Output of a DFT surrogate for possibly hypothetical materials.

compound & symmetry & case & method & workfunction [eV] \\
\hline
NaCaIr$_{6}$Cu$_{2}$B$_{2}$(10-11) & No. 191 & - & ML-r2SCAN & 4.25 \\
Mg$_{2}$Ir$_{2}$Ge$_{3}$(100) & No. 44 & - & ML-r2SCAN & 4.28 \\
Hf6Ir7Ga16 & Fm-3m & (110) surface & ML-r2SCAN & 4.41 \\
Ti$_{2}$Rh$_{2}$H(110) & No. 64 & - & ML-r2SCAN & 4.02 \\
YRuGaSb$_{3}$(110) & No. 129 & - & ML-r2SCAN+rVV10 & 4.18 \\
Ti$_{5}$RuBi$_{2}$(100) & No. 140 & - & ML-r2SCAN & 4.00 \\
ScZn$_{3}$FeCu$_{3}$(0001) & No. 160 & - & ML-r2SCAN & 4.16 \\
Ta13Zr2 & P42/mnm & (100) surface & ML-r2SCAN & 3.87 \\